Surrogate-model predictions for known or invented materials (not calculations).

Q: What does ML-r2SCAN give for C4Cr4Y (space group #87)?
A: The E_f is -0.15 eV/atom.

Task: estimate the ML-r2SCAN result for Ca3O4Zn (space group #186) (temperature: 300).
Answer: mean κ_lat at 300 K with no phonon–isotope scattering (r2SCAN phonon BTE) 10.0 W m⁻¹ K⁻¹

Q: What does ML-HSE06 give for Bi-site Te (Te_Bi) in Cs3Bi2Br9 (cesium bismuth bromide) (space group #164) (remark: further charges may be stable)?
A: The charge-state transition level (+1/0) referenced to the VBM is 1.71 eV.

Q: What does ML-r2SCAN give for a Sn3Sr gate on a-ZrO2, interfacial oxygen 4.5 nm⁻² (remark: a learned potential made the glass)?
A: The work of separation with slabs frozen at the interface geometry is 2.80 J m⁻².

Task: estimate the ML-r2SCAN result for Gd3N6V2 (space group #139).
Answer: K_0 188 GPa

Task: estimate the ML-HSE06 result for Bi3Cu4O32W8Y (space group #2).
Answer: E_f -1.86 eV/atom

Task: estimate the ML-r2SCAN result for C6HfTh2W6 (space group #17).
Answer: E_f -0.36 eV/atom

Task: estimate the ML-r2SCAN+rVV10 with HSE06 band edges result for Ba-site Gd (Gd_Ba) in B2BaSe4 (space group #66) (remark: further charges may be stable; 4f levels left out).
Answer: charge-state transition level (+1/0) referenced to the VBM 2.18 eV